Learned estimates of DFT results for known or invented materials (not calculations):

We ran ML-r²SCAN with HSE06's shift on B₀.₅₉Hf₀.₄₁O₁.₇₁ glass (remark: a learned potential made the glass; this method failed a lab check) and found that its estimated Tauc gap is 6.10 eV.
We ran ML-HSE06 on amorphous Mg45Si44Sr11 oxynitride with 20% N (remark: a learned potential made the glass) and found that its estimated gap with tail states is 4.25 eV.